About these data: all values are estimated by a machine-learned model of the named method and are neither calculated nor measured. Some random noise has been added.

The ML-estimated r2SCAN number for the interfacial work of separation (both surfaces relaxed, impurity retained by the one that binds it more strongly) of an overlayer of Sb(0001) on PdCoO2(01-12) (delafossite structure) with C at an areal density of 13.3 nm^-2 at the buried interface (remark: not checked against measurements) is about 0.1 J/m2.
In ML-estimated r2SCAN, the segregation energy (minimum dopant energy over interface sites minus its energy within the semiconductor) associated with Te on a host lattice site at the interface of Zr2Si on SiGe(110) (remark: an idealized interface) is -2.11 eV.
Based on ML-estimated r2SCAN+rVV10, the work of separation (relaxed separated slabs minus the joined interface, per unit area, with the impurity on its preferred side) for an interface holding 4.6 N atoms per square nanometre between Pt(001) and SrMoO4(112) (scheelite structure) (remark: this method failed a lab check: a work of adhesion's change between two substrates) is estimated at 0.8 J/m2.
The short answer is that the ML-estimated r2SCAN film-substrate work of separation (including relaxation, with the impurity remaining on the surface where it is more stable) for a layer of Pd(001) on a substrate of Pd-ended delafossite-type PdCoO2(0001) with 12.2 atoms of S per square nanometre sandwiched between them (remark: not checked against measurements) is about 1.79 J/m².
We consider a single S interstitial immediately neighbouring interstitial vanadium in bulk 2H-MoS2, for which the ML-estimated HSE06 pair dissociation energy (energy needed to split the neutral pair into isolated neutral defects) is 1.8 eV.
For one Al atom in an interstitial position at the boundary between Ge(110) and a film of Ag (remark: an idealized interface), the bulk-to-interface segregation energy at the ML-estimated r2SCAN level of theory is -2.5 eV.
Our ML-estimated r2SCAN estimate of the bulk-to-interface segregation energy for the ScPd3 (relaxed from COD 1523568)/Ge(111) interface with the In_Ge substitutional defect (remark: an idealized interface) is -0.7 eV.
The ML-estimated r2SCAN energy of segregation (dopant at the optimal interface site minus dopant in the semiconductor) for a single Pd interstitial where Ru meets Si(111) (remark: an idealized interface) is -1.7 eV.
As for Au(111) on rutile-type SnO2(110) with 12.8 atoms of Mn per square nanometre where the two meet (remark: not checked against measurements), the relaxed work of separation (cost per unit area of detaching the film, with the impurity on the more favourable face) with ML-estimated r2SCAN comes out at 2.1 J/m².
Our ML-estimated HSE06 estimate of the neutral binding energy (referenced to the two isolated neutral defects, positive if pairing is favoured) for O at a site normally held by Ge adjacent to substitutional Be on the Si site in SiGe is 1.17 eV.
System: O occupying one Se site with an adsorbed Hf atom as its nearest neighbour in monolayer MoSe2; functional: ML-estimated HSE06; defect-pair binding energy (all species neutral, positive for attraction): about 1.27 eV.
In ML-estimated r2SCAN, the segregation energy (negative when the best interface site is more stable than a site inside the semiconductor) associated with an extra vanadium atom between lattice sites at the junction of VIr (relaxed from COD 2310206) and Si(001) (remark: an idealized interface) is -1.9 eV.
Based on ML-estimated r2SCAN+rVV10, the relaxed work of separation for the V(110)/fluorite-type PbF2(111) interface with an amount of H equivalent to 1/2 ML (remark: this method failed a lab check: a work of adhesion's change between two substrates) is estimated at 1.22 J/m2.
Method: ML-estimated HSE06; property: binding energy (separated minus paired, all defects neutral); structure: one Li atom in place of a host Ga atom in the first coordination shell of Sc at an interstitial site in GaN; value: about 6.53 eV.
